P63/mmc Dy(0001)/P-6m2 InSe(0001)
functional: ML-r2SCAN+rVV10 with HSE06 band edges
remark: this method failed a lab check; 4f levels left out
ΦBn: 0.75 eV

I4/m Ti5Te4(100)/R-3m BaTiF6(01-12)
functional: ML-r2SCAN+rVV10 with HSE06 band edges
remark: this method failed a lab check
ΦBn: 0.50 eV

P63/mmc Zn(0001)/P42/mmc PtS(100)
functional: ML-r2SCAN+rVV10 with HSE06 band edges
remark: this method failed a lab check
ΦBn: 0.88 eV

Fd-3m PrMg2(111)/P-43m Cu3TaS4(110)
functional: ML-r2SCAN+rVV10 with HSE06 band edges
remark: this method failed a lab check; 4f levels left out
ΦBn: 0.78 eV

P-3m1 PtSe2(0001) on F-43m InAs(110)
functional: ML-r2SCAN+rVV10 with HSE06 band edges
remark: this method failed a lab check
ΦBn: -0.17 eV

P-3m1 Sb2Te(0001)/Pnma SrTa2O6(101)
functional: ML-r2SCAN+rVV10 with HSE06 band edges
remark: this method failed a lab check
ΦBn: 2.34 eV

Pmn21 WTe2(001) on Pnma MoO3(100)
functional: ML-r2SCAN+rVV10 with HSE06 band edges
remark: this method failed a lab check
ΦBn: 0.26 eV

P63/mmc Ti(0001)/C2/c CaGa4O7(110)
functional: ML-r2SCAN+rVV10 with HSE06 band edges
remark: this method failed a lab check
ΦBn: 0.12 eV

P4/mmm PdHg(111)/Cm B4C(010)
functional: ML-r2SCAN+rVV10 with HSE06 band edges
remark: this method failed a lab check
ΦBn: 2.47 eV

Fd-3m MgCu2(111) on Fm-3m PbSe(111)
functional: ML-r2SCAN+rVV10 with HSE06 band edges
remark: this method failed a lab check
ΦBn: -0.35 eV

P42/mnm IrO2(110) on P63/m Ba4Ta2O9(0001)
functional: ML-r2SCAN+rVV10 with HSE06 band edges
remark: this method failed a lab check
ΦBn: 4.57 eV

P63/mmc AuSn(10-10)/Fd-3m Si(111)
functional: ML-r2SCAN+rVV10 with HSE06 band edges
remark: this method failed a lab check
ΦBn: 0.71 eV

P4/mmm TiAlN2(001) [rock salt (100)]/Fm-3m RbI(100)
functional: ML-r2SCAN+rVV10 with HSE06 band edges
remark: this method failed a lab check
ΦBn: 0.26 eV

Pmmn RuB2(100)/I-42d CuInTe2(110)
functional: ML-r2SCAN+rVV10 with HSE06 band edges
remark: this method failed a lab check
ΦBn: 0.16 eV

Im-3m Mo(110) on P63/mmc GaSe(0001)
functional: ML-r2SCAN+rVV10 with HSE06 band edges
remark: this method failed a lab check
ΦBn: 0.71 eV

R32 Ni3Se2(01-12)/F-43m GaSb(100)
functional: ML-r2SCAN+rVV10 with HSE06 band edges
remark: this method failed a lab check
ΦBn: 0.65 eV

I4/mmm ZrAl3(001)/Pnnm FeSe2(101)
functional: ML-r2SCAN+rVV10 with HSE06 band edges
remark: this method failed a lab check
ΦBn: 1.06 eV

P6/mmm HfB2(10-11)/P63mc AlN(10-10)
functional: ML-r2SCAN+rVV10 with HSE06 band edges
remark: this method failed a lab check
ΦBn: 2.52 eV

P6/mmm NdGa2(0001)/Fm-3m BaSe(100)
functional: ML-r2SCAN+rVV10 with HSE06 band edges
remark: this method failed a lab check; 4f levels left out
ΦBn: 0.14 eV

Fm-3m Cu(110)/Fm-3m Na2O(110), coincidence cell 4
functional: ML-r2SCAN+rVV10 with HSE06 band edges
remark: this method failed a lab check
ΦBn: 0.68 eV

Im-3m W(110)/Fd-3m Ge(100)
functional: ML-r2SCAN+rVV10 with HSE06 band edges
remark: this method failed a lab check
ΦBn: 0.62 eV

Fm-3m NbN(100)/R-3m NaTmS2(10-14)
functional: ML-r2SCAN+rVV10 with HSE06 band edges
remark: this method failed a lab check; 4f levels left out
ΦBn: 0.62 eV

Pm-3m LuPd(110)/Fm-3m CaO(100)
functional: ML-r2SCAN+rVV10 with HSE06 band edges
remark: this method failed a lab check
ΦBn: 1.07 eV

Cmcm NiB(010)/F-43m GaP(100), coincidence cell 2
functional: ML-r2SCAN+rVV10 with HSE06 band edges
remark: this method failed a lab check
ΦBn: 1.59 eV

Fm-3m ScSe(100)/P21/c La2Si2O7(011)
functional: ML-r2SCAN+rVV10 with HSE06 band edges
remark: this method failed a lab check
ΦBn: 2.47 eV

P-6m2 WC(10-11)/P63/mmc CaAgN(0001)
functional: ML-r2SCAN+rVV10 with HSE06 band edges
remark: this method failed a lab check
ΦBn: 0.31 eV

Fm-3m HfN(100)/Fm-3m NdN(100)
functional: ML-r2SCAN+rVV10 with HSE06 band edges
remark: this method failed a lab check; 4f levels left out
ΦBn: -0.53 eV

P63/mmc C(0001)/P-3m1 AgScSe2(10-12)
functional: ML-r2SCAN+rVV10 with HSE06 band edges
remark: this method failed a lab check
ΦBn: 0.59 eV

Pm-3m YZn(110)/P21/c ZrO2(110)
functional: ML-r2SCAN+rVV10 with HSE06 band edges
remark: this method failed a lab check
ΦBn: 0.72 eV

Fm-3m Ir(111) on P63/mmc BaAgP(10-10)
functional: ML-r2SCAN+rVV10 with HSE06 band edges
remark: this method failed a lab check
ΦBn: 0.77 eV

I41/amd Sn(110)/P63/mmc SrIn2P2(0001)
functional: ML-r2SCAN+rVV10 with HSE06 band edges
remark: this method failed a lab check
ΦBn: 0.90 eV

Imm2 Cu2GeTe3(010) on Fdd2 Sr3As4(110)
functional: ML-r2SCAN+rVV10 with HSE06 band edges
remark: this method failed a lab check
ΦBn: 0.61 eV